Properties predicted by machine learning for materials that may not exist (not simulated directly).

ML-r2SCAN with HSE06's shift run on amorphous B-Si-Ge-O (cation ratio B:Si:Ge = 45:42:13) (remark: a learned potential made the glass; this method failed a lab check) finished: predicted optical band gap E_g from the Tauc plot = 6.67 eV
ML-r2SCAN with HSE06's shift run on amorphous Si-B-Sr-O (cation ratio Si:B:Sr = 63:30:7) (remark: a learned potential made the glass; this method failed a lab check) finished: predicted optical band gap E_g from the Tauc plot = 7.39 eV
ML-r2SCAN with HSE06's shift run on amorphous Si93B7 oxynitride with 25% N (remark: a learned potential made the glass; this method failed a lab check) finished: predicted optical band gap E_g from the Tauc plot = 5.60 eV
ML-r2SCAN with HSE06's shift run on amorphous Ge23Ga43Te34 (remark: a learned potential made the glass; this method failed a lab check) finished: predicted optical band gap E_g from the Tauc plot = 0.74 eV
ML-r2SCAN with HSE06's shift run on amorphous Y-La-Si-Zn-O (cation ratio Y:La:Si:Zn = 54:24:12:10) (remark: a learned potential made the glass; this method failed a lab check) finished: predicted optical band gap E_g from the Tauc plot = 5.15 eV
ML-r2SCAN with HSE06's shift run on amorphous nickel-gallium-tellurium-sulfur (52 at.% Ni, 14 at.% Ga, 14 at.% Te and 20 at.% S) (remark: a learned potential made the glass; this method failed a lab check) finished: predicted optical band gap E_g from the Tauc plot = 2.14 eV
ML-r2SCAN with HSE06's shift run on amorphous Al-Ta-Mg-O (cation ratio Al:Ta:Mg = 69:17:14) (remark: a learned potential made the glass; this method failed a lab check) finished: predicted optical band gap E_g from the Tauc plot = 5.20 eV
ML-r2SCAN with HSE06's shift run on amorphous Si59La41 oxide (remark: a learned potential made the glass; this method failed a lab check) finished: predicted optical band gap E_g from the Tauc plot = 6.42 eV
ML-r2SCAN with HSE06's shift run on amorphous Hf48Al27Si13Cu12 oxide (remark: a learned potential made the glass; this method failed a lab check) finished: predicted optical band gap E_g from the Tauc plot = 4.82 eV
ML-r2SCAN with HSE06's shift run on amorphous Zn-Ga-W-Sn-O (cation ratio Zn:Ga:W:Sn = 33:30:19:18) (remark: a learned potential made the glass; this method failed a lab check) finished: predicted optical band gap E_g from the Tauc plot = 3.71 eV
ML-r2SCAN with HSE06's shift run on amorphous germanium-sulfur (24 at.% Ge and 76 at.% S) (remark: a learned potential made the glass; this method failed a lab check) finished: predicted optical band gap E_g from the Tauc plot = 2.42 eV
ML-r2SCAN with HSE06's shift run on amorphous Se86Sr14 oxide (remark: a learned potential made the glass; this method failed a lab check) finished: predicted optical band gap E_g from the Tauc plot = 4.43 eV